All values below are estimates from a machine-learned model of what the named method would give, not calculations or measurements. Some random noise has been added.

Entry for the C_i defect at the buried interface of trivanadium silicide (A15)-covered germanium(110) (remark: an idealized interface): estimated r²SCAN interface segregation energy (referenced to the dopant inside the semiconductor, negative if the best interface site attracts it) = -3.06 eV.
The estimated r²SCAN value of the best-site segregation energy (interface minus semiconductor interior) for tungsten at an interstitial site sitting between the MoNi$_3$ film and the silicon(110) surface (remark: an idealized interface) is -2.2 eV.
With exchange and correlation described by estimated r²SCAN, the interface segregation energy (referenced to the dopant inside the semiconductor, negative if the best interface site attracts it) for the amorphous Dy$_{0.6}$Hf$_{0.4}$O$_{1.7}$/SiGe$_3$(001) interface with selenium substituting for Si (remark: an idealized interface; a learned potential made the glass) is -2.3 eV.
Evaluating the interface segregation energy for La$_5$Si$_3$ on silicon(100) with the Nb_i defect at the interface (remark: an idealized interface) with estimated r²SCAN gives -1.75 eV.
